Approximate values: calculated results with some random noise added.

In approximate HSE, the complex binding energy for (C<sub>O</sub>–W<sub>Hf</sub>)[3-] formed from C<sub>O</sub>[2-] + W<sub>Hf</sub>[-] (energy released on pairing) associated with W<sub>Hf</sub>-C<sub>O</sub> in monoclinic hafnium oxide (remark: C_O–W_Hf can rearrange into a lower defect) is -0.1 eV.
Approximate HSE predicts the complex binding energy for (N<sub>O</sub>–Ta<sub>Zr</sub>)[3+] formed from N<sub>O</sub>[2+] + Ta<sub>Zr</sub>[+] (energy released on pairing) for Ta<sub>Zr</sub>-N<sub>O</sub> in monoclinic zirconia (#14) to be 0.1 eV.
In the approximate HSE description of Vac<sub>Zn</sub>-Al<sub>Zn</sub> in zinc-blende ZnSe (#216), the complex binding energy for n-type limit, E<sub>F</sub> = E<sub>c</sub> (energy released on pairing) is 0.63 eV.
Method: approximate HSE; property: complex binding energy for E<sub>F</sub> = E<sub>v</sub> + E<sub>g</sub>/2 (energy released on pairing); structure: Vac<sub>Si</sub>-Vac<sub>N</sub> in β-silicon nitride (#176) (remark: v_Si can rearrange into a lower defect); value: about 5.07 eV.
The approximate HSE functional places the complex binding energy for E<sub>F</sub> = E<sub>v</sub> + E<sub>g</sub>/2 (energy released on pairing) for N<sub>O</sub>-Ga<sub>Sn</sub> in alpha-tin monoxide (#129) at about -0.09 eV.
Method: approximate HSE; property: complex binding energy for (As<sub>N</sub>–Ga<sub>i</sub>)[3+] formed from As<sub>N</sub>[0] + Ga<sub>i</sub>[3+] (energy released on pairing); structure: Ga<sub>i</sub>-As<sub>N</sub> in alpha-gallium nitride; value: about 0.49 eV.
Note on F<sub>N</sub>-As<sub>N</sub> in wurtzite gallium nitride: complex binding energy for (As<sub>N</sub>–F<sub>N</sub>)[2+] formed from As<sub>N</sub>[0] + F<sub>N</sub>[2+] (energy released on pairing) with approximate HSE is about 0.2 eV.
